{"compound": "LaY6TeSe9", "space_group": "#225", "method": "ML-r²SCAN+rVV10", "predicted energy band gap [eV]": 0.0}
{"compound": "R-3m Bi(01-12) on F-43m ZnS(110)", "method": "ML-r²SCAN+rVV10", "remark": "this method failed a lab check", "work of separation [J/m2]": 0.3}
{"compound": "EuY5Sb5", "space_group": "#64", "method": "ML-r²SCAN", "ρ(300 K) [micro-ohm cm]": 50}
{"compound": "Ta", "space_group": "Im-3m", "system": "Ta migration by the vacancy mechanism, path: the easiest", "method": "ML-r²SCAN on a learned potential's paths", "migration energy ΔEm [eV]": 0.8}